The numbers that follow are not calculations or measurements: all are machine-learned estimates of what the specified method would give. Some random noise has been added.

The value we adopt for the ML-estimated r2SCAN relaxed interfacial work of separation of RuAl(110) on ScB2(10-11) (aluminium diboride structure) with 6.0e14 atoms/cm² of N where the two meet (remark: not checked against measurements) is 2.8 J/m².
When a single W interstitial placed at the NiGe-on-Si(110) interface (remark: an idealized interface) is treated with ML-estimated r2SCAN, the bulk-to-interface segregation energy is about -2.81 eV.
In the case of Fe substituting for Si and the Sb-on-Si substitution side by side in SiGe, ordered as zinc blende (the real alloy is random), the complex binding energy (sum of the two neutral formation energies minus that of the neutral pair) from ML-estimated HSE06 is 1.14 eV.
For the nearest-neighbour pair of a single Al vacancy and Ti on the Al sublattice in AlAs (F-43m) (remark: all defects neutral), the defect-defect binding energy at the ML-estimated HSE06 level of theory is 1.75 eV.
According to ML-estimated HSE06, the binding energy (separated minus paired, all defects neutral) for the Mg-on-Si substitution paired with the Cr-on-Si substitution at nearest-neighbour distance in Si (Fd-3m) equals about 1.40 eV.
The ML-estimated HSE06 result for the neutral complex binding energy of the 1NN complex of the Pt-on-Si substitution with the Ru_i defect in SiGe is 1.2 eV.
We report the ML-estimated HSE06 neutral binding energy (referenced to the two isolated neutral defects, positive if pairing is favoured) for substitutional Na on the In site immediately neighbouring Cu at a site normally held by In in In0.5Ga0.5As, with In and Ga in alternate (001) planes (the real alloy is mostly random) as about 0.0 eV.
Going by ML-estimated r2SCAN, the impurity-modified work of separation for TiSi-ended Ti5Si3(0001) (Mn5Si3 structure) coated with In(101), with 5.6e14 F atoms per square centimetre at the boundary (remark: not checked against measurements) should be about 0.67 J/m².
For the pairing energy (isolated neutral defects minus neutral pair, positive if bound) for W substituting for Si in the first coordination shell of the Ag-on-Si substitution in SiGe (F-43m), the ML-estimated HSE06 value is 0.7 eV.
If ML-estimated r2SCAN+rVV10 is used for Cr(110)/X2 oxyorthosilicate-type Y2SiO5(001) with an amount of F equivalent to 0.12 ML between film and substrate (remark: this method failed a lab check: a work of adhesion's change between two substrates), the resulting relaxed separation work (lower of the values for leaving the impurity on the film or on the substrate) is 1.4 J/m2.
The predicted neutral-pair binding energy (positive when the pair is more stable than its separate neutral parts) for interstitial Ag next to one W atom in place of a host Si atom in SiGe, ordered as zinc blende (the real alloy is random), using ML-estimated HSE06, is 1.6 eV.
At the ML-estimated r2SCAN+rVV10 level, the relaxed work of adhesion for the Re(0001)-on-TaN-ended ε-TaN-type TaN(11-21) interface carrying 3.8e14 atoms/cm² of N (remark: this method has passed no lab check, and failed one on pairs that react) is about 3.7 J/m².
The ML-estimated HSE06 data give the binding energy for interstitial F as a nearest neighbour of S substituting for C in 3C-SiC (remark: all defects neutral) as 2.8 eV.
The total binding energy (energy released on assembling the neutral cluster from isolated neutral defects) that ML-estimated HSE06 assigns to the vacancy-dopant cluster P2Mg2V in germanium is 5.3 eV.
